Rough figures, taken from calculations and perturbed at random.

Density functional theory with approximate HSE06 puts the pair binding energy (isolated defects minus complex) for neutral pair from neutral constituents for a silicon substitutional on gallium adjacent to hydrogen at an interstitial site (Si_Ga–H_i) in zinc-blende gallium phosphide (F-43m) at 2.42 eV.
The approximate HSE06 pair binding energy (isolated defects minus complex) for Fermi level in the middle of the gap for C on As's site next to Cu on Ga's site in zinc-blende GaAs (F-43m) is about -1.17 eV.
In the approximate r2SCAN description of interfacial As-site Sb in the Al0.5Ga0.5As/GaAs(001) heterostructure (sheet concentration of 0.78×10¹⁴ atoms/cm²), the E_seg (relative to bulk GaAs) is -0.03 eV.
At the approximate r2SCAN level, the migration energy in the (0 0 1) plane for vacancy-mediated sulfur diffusion on the oxygen sublattice in corundum alumina (R-3c, q=0) (remark: At the highest saddle the closed shell isn't the lowest electronic state) is about 5.3 eV.
For a magnesium substitutional on zirconium adjacent to an yttrium substitutional on zirconium (MgZr–YZr) in monoclinic zirconia (P21/c), we find the approximate HSE06 pair binding energy (isolated defects minus complex) for neutral pair from neutral constituents to be about 0.82 eV.
Here the valence band offset (Al0.625Ga0.375As relative to In0.25Al0.75P) for the interface of AlGaAs (Al fraction 0.625) with InAlP (In fraction 0.25), (001) orientation, at the in-plane lattice constant of GaAs is given by approximate HSE06 + SOC as 0.48 eV.
System: Mg in place of Ga or In at the interface of In0.5Ga0.5P on GaAs(001) (1.56×10¹⁴ per cm²); functional: approximate HSE06; E_seg (relative to bulk GaAs): -0.21 eV.
Entry for an indium substitutional on hafnium adjacent to a scandium substitutional on hafnium (InHf–ScHf) in m-hafnium oxide: approximate r2SCAN ΔE relative to the closest pair (lowest found, q = -2, d = 4.54 Å) = 0.00 eV.
Approximate HSE06 pair binding energy (isolated defects minus complex) for neutral pair from neutral constituents for hydrogen at an interstitial site adjacent to hydrogen at an interstitial site (H_i–H_i) in rutile (titanium dioxide) (remark: sensitive to the host's soft mode): about 0.1 eV.
If you need the (2+/0) thermodynamic transition level above the valence band edge for a fluorine substitutional on oxygen adjacent to hydrogen at an interstitial site (F_O–H_i) in polar orthorhombic hafnium oxide (Pca21), approximate r2SCAN gives 3.15 eV.
What does approximate HSE06 + SOC give for the conduction band offset (In0.125Ga0.875As0.4375P0.5625 relative to In0.375Ga0.625P) of the interface of InGaP (In fraction 0.375) with In0.125Ga0.875As0.4375P0.5625, (001) orientation, at the in-plane lattice constant of In0.375Ga0.625P? about -0.08 eV.
Evaluating the ΦBn shift for sample 23 of the Si/amorphous Ti0.50Si0.50 junction with Si replaced by Sn at site 3 of the film (neighbour shell of 5 Ti and 2 Si) with approximate r²SCAN (VASP, relaxed, force limit: 0.01) gives about -0.09 eV.
Using approximate r2SCAN, we find that the (0/−) thermodynamic transition level above the valence band edge for a phosphorus substitutional on selenium adjacent to a tungsten vacancy (PSe–VW) in 2H-tungsten diselenide (P63/mmc) (remark: P_Se–v_W(0) can rearrange into a lower defect; P_Se–v_W can rearrange into a lower defect) is about -0.21 eV.
For reference, the approximate r²SCAN+rVV10 with HSE06 band edges conduction band offset (Bi2O2Se relative to AgSbF6) for I4/mmm Bi2O2Se(103) on Ia-3 AgSbF6(110) is about -0.8 eV.
Using approximate r2SCAN, we find that the metastable (+/0) thermodynamic transition level above the valence band edge for a carbon substitutional on oxygen adjacent to a titanium substitutional on gallium (CO–TiGa) in β-gallium oxide is about 2.31 eV.
Property: 3D migration energy barrier Em; system: interstitial antimony (Sb_i) diffusion in zinc-blende ZnTe (F-43m, q=-1) (remark: The final single points moved r2SCAN's barrier by +0.14 eV, so it depends on the k-points, or on which electronic state a run finds); approximate r2SCAN value: about 0.5 eV.
Entry for I4/m Nb5Se4(100) on Fm-3m GeTe(110) (remark: this method failed a lab check: work of separation): approximate r²SCAN+rVV10 interfacial work of separation = 0.25 J m⁻².
Property: valence band offset (Si3N4 relative to Ba3As2O8); system: the trigonal Si3N4 (10-10)/Ba3As2O8 (01-12) heterointerface; approximate r²SCAN+rVV10 with HSE06 band edges value: 2.37 eV.
